Read every value below as a machine-learned estimate of what the stated method would give, not as a calculation or measurement. Some random noise has been added.

If ML-r2SCAN is used for an interstitial Pt atom placed at the amorphous TaYO4-on-Si(001) interface (remark: an idealized interface; a learned potential made the glass), the resulting bulk-to-interface transfer energy (dopant energy at the best interface site minus that in the semiconductor) is -0.5 eV.
According to ML-HSE06, the incremental binding energy (separate cluster and interstitial minus the combined complex, all neutral) for a vacancy decorated with two Al on adjacent substitutional sites in silicon after capturing one Ru atom in an interstitial position equals 2.9 eV.
Next is SiGe, ordered as zinc blende (the real alloy is random) with one Ru atom in place of a host Si atom sitting right next to Ca on the Si sublattice, where ML-HSE06 puts the neutral binding energy (referenced to the two isolated neutral defects, positive if pairing is favoured) at about 0.6 eV.
Note on Pt(001) on Pd-ended PdCoO2(0001) (delafossite structure) with 3.6e14 atoms/cm² of N where the two meet (remark: not checked against measurements): work of separation after relaxation with ML-r2SCAN is 3.0 J/m2.
With the ML-HSE06 functional, the binding energy (separated minus paired, all defects neutral) for the nearest-neighbour configuration of one Cl atom in an interstitial position and interstitial Ti in germanium works out to 0.3 eV.
The table lists the ML-HSE06 interstitial-to-cluster binding energy for interstitial Zr attached to a single In2V defect in Ge (Fd-3m) (remark: all defects neutral) as 2.19 eV.
